Estimates for ideal, clean interfaces

Formula  Method  Remark  Result
P63/mmc AgCoO2(10-10) on Cmc21 Sr2Nb2O7(010)  surrogate r2SCAN+rVV10  -  work of separation per unit area 0.8 J m⁻²
V2C(110) [Pbcn]/ThN(110) [Fm-3m] stack  surrogate r2SCAN+rVV10  -  work of separation per unit area 3.6 J m⁻²
Ti2GaC(0001) [P63/mmc]/Ti3B4(001) [Immm] stack  surrogate r2SCAN+rVV10  -  work of separation per unit area 3.2 J m⁻²
P63/mmc C(0001) on Pnnm RuP2(010)  surrogate r2SCAN+rVV10  this method failed a lab check: work of separation  work of separation per unit area 0.4 J m⁻²
Pt(111)/IrO2(101) interface  surrogate r2SCAN+rVV10  this method has passed no lab check, and failed one on pairs that react  interface separation energy 2.2 J m⁻²
ZnGa2Te4(001) [I-4]/FeAs2(101) [Pnnm] stack  surrogate r2SCAN+rVV10  -  work of separation per unit area 1.2 J m⁻²
ZrTe(10-10) [P-6m2]/ZrC(100) [Fm-3m] stack  surrogate r2SCAN+rVV10  -  work of separation per unit area 0.6 J m⁻²
ScPt3(110) [Pm-3m]/AgLaOS(001) [P4/nmm] stack  surrogate r2SCAN+rVV10  this method failed a lab check: work of separation  work of separation per unit area 2.3 J m⁻²
TiGa3(112) [I4/mmm]/PtSb(10-10) [P63/mmc] stack  surrogate r2SCAN+rVV10  -  work of separation per unit area 1.6 J m⁻²
YH2(110) [Fm-3m]/YF3(010) [Pnma] stack  surrogate r2SCAN+rVV10  this method failed a lab check: work of separation  work of separation per unit area 1 J m⁻²
Pa-3 PtP2(110) on Pnma LaFeO3(100)  surrogate r2SCAN+rVV10  -  work of separation per unit area 1.6 J m⁻²
FeNi3(111) [Pm-3m]/HfSi2(010) [Cmcm] stack  surrogate r2SCAN+rVV10  -  work of separation per unit area 4.7 J m⁻²
TbHg(100) [Pm-3m]/Al(100) [Fm-3m] stack  surrogate r2SCAN+rVV10  -  work of separation per unit area 2.3 J m⁻²
ScRh3(111) [Pm-3m]/AlN(11-20) [P63mc] stack  surrogate r2SCAN+rVV10  this method failed a lab check: work of separation  work of separation per unit area 2.6 J m⁻²
LiTl(110) [Pm-3m]/WN(10-10) [P-6m2] stack  surrogate r2SCAN+rVV10  -  work of separation per unit area 1.3 J m⁻²
LaGa2(0001) [P6/mmm]/NdGa2(10-11) [P6/mmm] stack  surrogate r2SCAN+rVV10  -  work of separation per unit area 2.3 J m⁻²